ML estimates

At the ML-r²SCAN+rVV10 with HSE06 band edges level, CuTe (001) on top of Cu₂HgSiSe₄ (110) (remark: this method failed a lab check) shows a Φ_Bn of 0.4 eV.
According to ML-r²SCAN+rVV10 with HSE06 band edges, VRh₃ (110) on top of AgAlTe₂ (101), coincidence cell 2 (remark: this method failed a lab check) has a Φ_Bn of 1.3 eV.